Machine-learning estimates, not calculations

hexagonal Tc(10-11)/tetragonal Mo2N(001) interface by estimated r2SCAN+rVV10 => work of separation 4.37 J/m²
Ga2O3(0001) (corundum type)–Ag(111) interface by estimated r2SCAN+rVV10 (remark: this method failed a lab check: a work of adhesion's change between two substrates) => work of separation 1 J/m²
monoclinic TaSe3(10-2)/cubic Ta3Al2C(110) interface by estimated r2SCAN+rVV10 => work of separation 1.87 J/m²
monoclinic Cu6Sn5(100)/orthorhombic TiSi(110) interface by estimated r2SCAN+rVV10 => work of separation 2.35 J/m²